## NbSi4Ni3IrW4 (space group P-3m1)
ML-r2SCAN results
D(E_F): 0.38 per eV per atom

## La3IrAg (space group Pnma)
ML-r2SCAN results
D(E_F): 0.9 per eV per atom

## CaPdAl2 (space group P6_3/mmc)
ML-r2SCAN results
D(E_F): 0.42 per eV per atom

## La2ZnAu2 (space group C2/m)
ML-r2SCAN results
D(E_F): 0.8 per eV per atom